Estimated by a model fitted to DFT

Crystal & Case & Method & Complex binding energy (neutral pair from neutral constituents, > 0 is attractive) [eV] \\
\hline
monoclinic HfO2 & indium-for-hafnium substitution complexed with a bromine-for-oxygen substitution & ML-predicted DFT-HSE06 & 5.54 \\